Estimates from a network trained on simulations for materials that may not exist.

1. amorphous Ge0.44Si0.09Se0.47: ML-r2SCAN with HSE06's shift (remark: a learned potential made the glass; this method failed a lab check) predicted Tauc optical gap 0.89 eV
2. Li3SrCuN2 (space group I41md): ML-r2SCAN modulus of rigidity (G) 38.0 GPa